None of the values below was calculated or measured; each is a machine-learned estimate of what the named method would yield. Some random noise has been added.

Surrogate r2SCAN predicts the bulk-to-interface transfer energy (dopant energy at the best interface site minus that in the semiconductor) for a single Cu interstitial in the interfacial region of Hf (hcp)/Si(100) (remark: an idealized interface) to be -1.58 eV.
Surrogate r2SCAN predicts the segregation energy (dopant energy at the best interface site minus that inside the semiconductor) for C substituting for Si at the junction of TiAl2 and Si(111) (remark: an idealized interface) to be -1.59 eV.
If surrogate r2SCAN is used for YGa2 on Si(100) with a single Sn atom replacing Si at the interface (remark: an idealized interface), the resulting interfacial segregation energy is -0.4 eV.
Going by surrogate r2SCAN, the dopant segregation energy (best interface site relative to the semiconductor interior, negative if the interface is preferred) for Ca on Si(100) with N at an interstitial site at the interface (remark: an idealized interface) should be -2.1 eV.
The short answer is that the surrogate r2SCAN segregation energy (negative when the best interface site is more stable than a site inside the semiconductor) for the F interstitial at the interface that Si(111) forms with Mo3Si (A15) (remark: an idealized interface) is about -0.78 eV.
The minimum segregation energy (interface minus semiconductor interior, at the most favourable site) for a single Pd interstitial at the Pb (fcc)/SiGe(100) interface (remark: an idealized interface), according to surrogate r2SCAN, is -1.1 eV.
With surrogate r2SCAN, the segregation energy per atom (most stable interface position minus a position inside the semiconductor) for one Zr atom in an interstitial position where ErSi meets Si(110) (remark: an idealized interface) is about -1.5 eV.
System: the Cl_i defect where Hf2Si meets SiGe(100) (remark: an idealized interface); functional: surrogate r2SCAN; dopant segregation energy: -3.1 eV.
The surrogate r2SCAN segregation energy (minimum dopant energy over interface sites minus its energy within the semiconductor) for a single Li interstitial at the Pd/Si(100) interface (remark: an idealized interface) is -1.2 eV.
The entry for one Ru atom in an interstitial position placed at the YZn3-on-Si(110) interface (remark: an idealized interface) records the surrogate r2SCAN bulk-to-interface transfer energy (dopant energy at the best interface site minus that in the semiconductor) as -1.76 eV.
What does surrogate r2SCAN give for the segregation energy per atom (most stable interface position minus a position inside the semiconductor) of La (fcc) on Ge(100) with Al substituting for Ge at the interface (remark: an idealized interface)? -0.5 eV.
Based on surrogate r2SCAN, the segregation energy (dopant energy at the best interface site minus that inside the semiconductor) for the Ag (fcc)/Ge(100) heterointerface hosting the Nb_i defect (remark: an idealized interface) is estimated at -1.9 eV.
Checked the surrogate r2SCAN segregation energy (energy change on moving the dopant from inside the semiconductor to its most stable interface site) for a single Pd interstitial located at the Ge(100)/PdIn boundary (remark: an idealized interface) and got about -1.8 eV.
The surrogate r2SCAN functional places the segregation energy for a single F interstitial in the interfacial region of Cr3Ga (relaxed from COD 1524415)/Si(100) (remark: an idealized interface) at -1.83 eV.
The short answer is that the surrogate r2SCAN segregation energy (negative when the best interface site is more stable than a site inside the semiconductor) for interstitial Cu at the junction of Tm and SiGe(100) (remark: an idealized interface) is about -2.08 eV.
The dopant segregation energy (positive if the dopant prefers the semiconductor interior to every interface site) for one Hf atom in an interstitial position at the interface of SiGe(110) with an overlayer of Sc3Si5 (remark: an idealized interface), according to surrogate r2SCAN, is -2.9 eV.
